* Zn8CoSb8Ir7Se8S8 [#29]: ML-HSE06+D3 estimated E_g 1.32 eV
* elemental selenium (Se) [#225], dilute Ir dopant: ML-DFT (r2SCAN) heat of solution ΔH_sol from the pure element -0.72 eV
* calcium tin fluoride (CaSn2F6) [#2], lanthanum substituting for calcium: ML-r²SCAN+rVV10 with HSE06 band edges (remark: further charges may be stable) (+/0) charge transition level above the VBM 3.31 eV
* amorphous Sb82S11Ge7: ML-r²SCAN+D3 (remark: a learned potential made the glass) estimated band gap E_g excluding band-tail states 1.04 eV
* Ir(K) alloy at 550 K: ML-DFT (r2SCAN) ΔG_seg at grain boundaries -2.13 eV
* amorphous B65La29P6 oxide: ML-DFT (r2SCAN) (remark: a learned potential made the glass) dielectric constant κ (static) 9.9
* calcium cobalt hydride (CaCoH3) [#225]: ML-DFT (r2SCAN) K_0 86 GPa
* amorphous TiO2-BaO-HfO2 (molar ratio 47:45:8): ML-r²SCAN+rVV10 (remark: a learned potential made the glass) modulus of elasticity 63 GPa
* Ga(OH)2I [#11], (10-1) surface plane, from the bulk band edges: ML-hybrid DFT (HSE06) E_vac − E_VBM 6.45 eV
* NaLiCaHfBi2Pd2 [#2], (100) surface plane: ML-DFT (r2SCAN) electron work function 2.99 eV
* Sr9Fe7Co5Ag3O36 [P1]: ML-r²SCAN+U elastic shear modulus 68 GPa
* amorphous Hf41La36Al23 oxide: ML-r²SCAN with HSE06's shift (remark: a learned potential made the glass; this method failed a lab check) estimated Tauc-plot optical bandgap 5.59 eV
* TiTaN3 [Amm2]: ML-r²SCAN+rVV10 ΔH_f -1.42 eV per atom
* La4V3AsO16 [P21]: ML-hybrid DFT (HSE06) estimated E_g 4.76 eV
* BaCaGe [Pnma]: ML-DFT (r2SCAN) (remark: without LO-TO splitting) highest optical phonon frequency at Γ 188 cm-1
* sodium titanium nitride (Na2TiN2) [#15], antisite titanium on the nitrogen sublattice: ML-DD-RSH-CAM (remark: further charges may be stable) (+/0) charge transition level above the VBM 2.13 eV